Estimates, from a fitted model

ML-estimated formation enthalpy [eV/atom]
Tb2I9Cl3: -1.12
EuI₃: -1.50
Ta2O3: -2.59
LuSe₃Ga: -1.38
ZrI₄: -1.01
Ga₁₄Cu₅₁: -0.10
Zr₀.₈₅Ti₀.₁₅B₀.₉₆₉: -0.84
VP₅: -0.34
MnF4: -2.33
Cs₂AgBr₃: -1.58
K0.9Rb0.1Cu4S3: -0.52
Ga₄CO₄ (Cmc2₁): -1.71
In₄Au: -0.13
Na3Co2Re4Cl3O25: -1.22
EuCo₂Cr₄Si₈: -0.41
Yb10H8: -0.41